Estimates for ideal, clean interfaces

{"formula": "P6/mmm YSi2(10-11) on P3121 IrGe4(0001)", "xc": "ML-predicted r2SCAN+rVV10", "interfacial work of separation [J m⁻²]": 2}
{"formula": "cubic RbAu(100) grown on cubic perovskite KMgH3(100)", "xc": "ML-predicted r2SCAN+rVV10", "interfacial work of separation [J m⁻²]": 0.79}